Learned estimates of DFT results for known or invented materials (not calculations):

TiPdGe/AlN (101̄0) stack
functional: ML-r2SCAN
interfacial energy γ: 2.00 J/m^2